{"formula": "Zr4GeSn", "sg": "I422", "xc": "ML-r2SCAN meta-GGA", "plasma frequency [eV]": 3.10}
{"formula": "V4CoIr3", "sg": "I4/mmm", "xc": "ML-r2SCAN meta-GGA", "plasma frequency [eV]": 4.28}
{"formula": "orthorhombic MgBiB3Mo3", "sg": "#62", "xc": "ML-r2SCAN meta-GGA", "plasma frequency [eV]": 3.13}
{"formula": "cubic HfZr3S", "sg": "#221", "xc": "ML-r2SCAN meta-GGA", "plasma frequency [eV]": 4.17}
{"formula": "HoMgSn", "sg": "I4/mmm", "xc": "ML-r2SCAN meta-GGA", "plasma frequency [eV]": 3.12}
{"formula": "monoclinic MgNb3Al", "sg": "#11", "xc": "ML-r2SCAN meta-GGA", "plasma frequency [eV]": 2.85}
{"formula": "tetragonal NiPd3Be4", "sg": "#123", "xc": "ML-r2SCAN meta-GGA", "plasma frequency [eV]": 6.12}
{"formula": "Mg12Zn2In2Cu6Ir5", "sg": "R3m", "xc": "ML-r2SCAN meta-GGA", "plasma frequency [eV]": 4.56}
{"formula": "cubic Mn2AgAl", "sg": "#225", "xc": "ML-r2SCAN meta-GGA", "plasma frequency [eV]": 4.82}
{"formula": "monoclinic Ti2Ni34Ir3W6", "sg": "#12", "xc": "ML-r2SCAN meta-GGA", "plasma frequency [eV]": 2.24}
{"formula": "monoclinic La3Pd4", "sg": "#14", "xc": "ML-r2SCAN meta-GGA", "plasma frequency [eV]": 2.40}
{"formula": "BaFe2Cu2Pd", "sg": "R3m", "xc": "ML-r2SCAN meta-GGA", "plasma frequency [eV]": 3.23}
{"formula": "Zn6WCo", "sg": "Pm-3", "xc": "ML-r2SCAN meta-GGA", "plasma frequency [eV]": 2.89}
{"formula": "TmRhAs", "sg": "Pnma", "xc": "ML-r2SCAN meta-GGA", "plasma frequency [eV]": 3.20}
{"formula": "rhombohedral ZrGe3", "sg": "#166", "xc": "ML-r2SCAN meta-GGA", "plasma frequency [eV]": 4.41}
{"formula": "orthorhombic Mg8RuSn2", "sg": "#71", "xc": "ML-r2SCAN meta-GGA", "plasma frequency [eV]": 3.70}
{"formula": "monoclinic Ca2Hf3Mg6Ga4Cu3Au", "sg": "#12", "xc": "ML-r2SCAN meta-GGA", "plasma frequency [eV]": 2.88}
{"formula": "monoclinic Bi4Ag2Ca3", "sg": "#12", "xc": "ML-r2SCAN meta-GGA", "plasma frequency [eV]": 2.69}
{"formula": "Pd3Ge", "sg": "Cmcm", "xc": "ML-r2SCAN meta-GGA", "plasma frequency [eV]": 4.88}
{"formula": "La8RuCu3", "sg": "R-3m", "xc": "ML-r2SCAN meta-GGA", "plasma frequency [eV]": 2.76}
{"formula": "monoclinic In5S", "sg": "#12", "xc": "ML-r2SCAN meta-GGA", "plasma frequency [eV]": 5.06}
{"formula": "tetragonal SmRuAsO", "sg": "#129", "xc": "ML-r2SCAN meta-GGA", "plasma frequency [eV]": 2.72}
{"formula": "orthorhombic Pd5AgGa3", "sg": "#65", "xc": "ML-r2SCAN meta-GGA", "plasma frequency [eV]": 5.30}
{"formula": "orthorhombic Ca8Ga9Ag2Ge3N", "sg": "#63", "xc": "ML-r2SCAN meta-GGA", "plasma frequency [eV]": 2.29}
{"formula": "Sc3Al9Ru8Rh4", "sg": "P4/mmm", "xc": "ML-r2SCAN meta-GGA", "plasma frequency [eV]": 4.54}
{"formula": "rhombohedral Ba6Mg12Sc9Fe9Pd2", "sg": "#166", "xc": "ML-r2SCAN meta-GGA", "plasma frequency [eV]": 1.84}
{"formula": "La2PdGa7", "sg": "P4mm", "xc": "ML-r2SCAN meta-GGA", "plasma frequency [eV]": 3.37}
{"formula": "hexagonal CaAuSn", "sg": "#194", "xc": "ML-r2SCAN meta-GGA", "plasma frequency [eV]": 4.96}
{"formula": "trigonal VCu8O11", "sg": "#164", "xc": "ML-r²SCAN+U", "plasma frequency [eV]": 0.75}
{"formula": "orthorhombic Sc5Ta2S2", "sg": "#64", "xc": "ML-r2SCAN meta-GGA", "plasma frequency [eV]": 1.87}
{"formula": "hexagonal LaPd3PtB", "sg": "#191", "xc": "ML-r2SCAN meta-GGA", "plasma frequency [eV]": 3.65}
{"formula": "orthorhombic Ti21Cr6Bi6Se4S10", "sg": "#25", "xc": "ML-r2SCAN meta-GGA", "plasma frequency [eV]": 1.74}